A fitted model's guesses for real and hypothetical materials

[ML-r2SCAN] NaLaTe4O10 in I-4m2: CBM effective mass = 1.37 m_0
[ML-r2SCAN] amorphous Ti0.76Si0.24O0.8N0.8 (remark: a learned potential made the glass): total dielectric constant (electronic + ionic) = 26.0
[ML-r2SCAN] amorphous Ge2Se98 (remark: a learned potential made the glass): total dielectric constant (electronic + ionic) = 8.1
[ML-HSE06 + spin-orbit coupling] Si0.90625Sn0.09375/Si0.71875Ge0.28125 on GaAs(001) (remark: this method failed a lab check): CBO (second layer − the first layer) = 0.02 eV
[ML-r2SCAN+rVV10] amorphous Ga18Ge23Se59 (remark: a learned potential made the glass): tensile modulus = 26.1 GPa
[ML-r2SCAN] Sc4Al8ZnPd12Au8 (11-23) surface in R-3: surface energy = 1.34 J/m^2
[ML-r2SCAN+rVV10] monolayer WS2 supported on Zr(10-10): rigid work of separation = 2.11 J/m^2
[ML-HSE06] ZrBeZn2Ge2P6 in I-4, missing zirconium atom (VZr) (remark: further charges may be stable): (1+/0) level relative to the valence band maximum = 0.36 eV
[ML-r2SCAN] Be5InSi5N11 in C2/c: K0 = 222 GPa
[ML-r2SCAN] NH3OF4 in P1: high-frequency dielectric constant = 2.06
[ML-HSE06] HgZn6O7 in P21: estimated band-gap energy = 1.77 eV
[ML-r2SCAN] YTiAsO6 in P-31c, at T = 300 K: kL (no isotope scattering) = 8.1 W m⁻¹ K⁻¹
[ML-r2SCAN] As2AuCd8 in Pmm2: estimated band-gap energy = 0.00 eV
[ML-HSE06] Ni29Ir2O32 in C2/m: high-frequency dielectric constant = 5.24
[ML-r2SCAN] V2GaB in P63/mmc: bulk resistivity at room temperature = 28.2 μΩ-cm
[ML-r2SCAN] Cd(OH)F (110) surface in Pnma, from the bulk band edges: ionisation energy = 6.87 eV
[ML-r2SCAN+rVV10 with HSE06 band edges] Ag(111) in contact with LaPO4(010) (monazite structure): φBn = 3.60 eV
[ML-r2SCAN+U] CsPtRh3O8 in P63/mmc: estimated band-gap energy = 0.00 eV
[ML-r2SCAN] Li2MgBeP2 in P-4m2: estimated band-gap energy = 1.65 eV
[ML-r2SCAN with HSE06 band edges] Hf5Ge3/AlGaN2(10-10) Schottky contact (remark: this method failed a lab check): φBn = 1.46 eV
[ML-r2SCAN and PBEsol+U] SrY4Si3O13 in P63: static relative permittivity = 15.1
[ML-HSE06] LaY2V4GaO16 in C222 (remark: without LO-TO splitting): highest Γ-point phonon frequency = 961 cm-1
[ML-r2SCAN+rVV10] CaPaTa6I7Cl7 in I-4m2: formation energy per atom = -1.19 eV/atom
[ML-r2SCAN+rVV10] amorphous (In2O3)0.432(Ga2O3)0.168(SnO2)0.24(HfO2)0.16 (remark: a learned potential made the glass): dens. = 6.84 g/cc